ML-HSE06 predicts that NaCaCrF6 (sodium calcium chromium fluoride) (No. 163) has an electronic permittivity of 2.0.
ML-r²SCAN gives the (013) face of Ni-Rh-Sn compound Ni2RhSn3 (No. 19) a surface energy of 1.1 J/m2.
ML-r²SCAN predicts that amorphous Hf75Pb16Si9 oxide (remark: a learned potential made the glass) has a static dielectric constant of 18.
ML-r²SCAN predicts that Mo2AlGe (P63/mmc) (remark: without LO-TO splitting) has a top optical phonon of 352 cm-1.
ML-r²SCAN+rVV10 with HSE06 band edges gives a lithium-on-silver antisite defect in AgLiAl2Te4 (silver lithium aluminum telluride) (No. 82) (at the chemical potential limit most favorable to the defect) (remark: further charges may be stable) a formation energy with Fermi level in mid gap of 0.1 eV.
ML-r²SCAN+rVV10 gives single-layer GaTe supported on NiSi2 (110) a unrelaxed work of separation of 0.3 J/m².
ML-PBEsol predicts that the Sr-Ni-Ga compound Sr2NiGa (No. 160) has a phonon-limited resistivity at 300 K of 32 μΩ cm.
ML-r²SCAN+rVV10 predicts that SrHfSbAs (P321) has a predicted band gap of 0.0 eV.
ML-r²SCAN+rVV10 gives tetragonal Sn (110) on a tetragonal PtS (110) substrate, lattice match 2 (remark: this method failed a lab check) a work of separation of 1.6 J/m².
ML-r²SCAN with HSE06 band edges gives LaB6 on AlP(001) (remark: this method failed a lab check) an electron barrier of 0.6 eV.
ML-r²SCAN gives Be2Sc3CrS8 (beryllium scandium chromium sulfide) (No. 166) a predicted band gap of 1.2 eV.
ML-r²SCAN predicts that the La-Pt compound LaPt11 (No. 224) has a predicted band gap of 0.0 eV.
ML-r²SCAN+rVV10 with HSE06 band edges predicts that the zircon-structured YPO4 (100)/Rh (001) interface has an electron barrier of 4.1 eV.
ML-r²SCAN with HSE06 band edges predicts that a Ta3B4/InGaP2 (001) Schottky contact (remark: this method failed a lab check) has an electron barrier of 0.8 eV.
ML-HSE06 predicts that GaPSSe3 (No. 1) has an electronic permittivity of 6.0.
ML-r²SCAN+D3 predicts that amorphous Ga15Si11Se74 (at.%) (remark: a learned potential made the glass) has a predicted gap without tail states of 1.5 eV.